Approximate values from a learned model

[ML-HSE06] a-Te-Sb-As-S-Ge (24 at.% Sb, 18 at.% As, 14 at.% S and 7 at.% Ge, balance Te) (remark: a learned potential made the glass): estimated E_gap (excl. tail states) = 1.46 eV
[ML-r2SCAN+rVV10] EuLiS2 in R-3m, No. 166, (10-110)-oriented surface: work function = 5.22 eV
[ML-r2SCAN] MgLu2Te4 in Fd-3m, No. 227: effective mass of holes = 0.58 m0
[ML-r2SCAN] Sr3Hf electrode on amorphous HfSiO4 (remark: a learned potential made the glass): ideal work of separation with unrelaxed surfaces = 2.74 J/m^2
[an ML model of a learned potential] a-Si-Sb-Te (19 at.% Sb and 13 at.% Te, balance Si): mass density = 4.29 g/cm^3
[ML-r2SCAN] BaLa4O7 in Pmn21, No. 31: optical dielectric constant = 4.02
[ML-r2SCAN+rVV10] amorphous Si51Mg36Zr13 oxide (remark: a learned potential made the glass): Young's modulus E = 94 GPa
[ML-r2SCAN+U] CoF2 in Pbcn, No. 60, neutral V_Co center, Co-rich: formation enthalpy = 5.02 eV